Estimated by a model fitted to DFT

InGaSb₂(100) [zincblende (110)] with an Ag(111) overlayer
functional: ML-r2SCAN+rVV10
remark: this method failed a lab check: work of separation
interfacial work of separation: 1.1 J/m^2

Au(100) with an YPt₂(110) overlayer
functional: ML-r2SCAN+rVV10
interfacial work of separation: 2.8 J/m^2

CuZn(110) coating on monazite-structured LaPO₄(001)
functional: ML-r2SCAN+rVV10
remark: this method failed a lab check: a work of adhesion's change between two substrates
interfacial work of separation: 0.6 J/m^2

B₁₃C₂(0001) with a TiRe(111) overlayer
functional: ML-r2SCAN+rVV10
interfacial work of separation: 5.9 J/m^2

P213 PtAl(100) on P42/mnm IrO2(110)
functional: ML-r2SCAN+rVV10
interfacial work of separation: 2.4 J/m^2

InSiTe₃(0001) with a hexagonal MoTe₂(0001) overlayer
functional: ML-r2SCAN+rVV10
interfacial work of separation: 0.3 J/m^2

KErTe₂(0001) with a CrO₂(101) overlayer
functional: ML-r2SCAN+rVV10
remark: this method failed a lab check: work of separation
interfacial work of separation: 0.6 J/m^2

RuAl(110) with a Cu₃Al(100) overlayer
functional: ML-r2SCAN+rVV10
interfacial work of separation: 3.7 J/m^2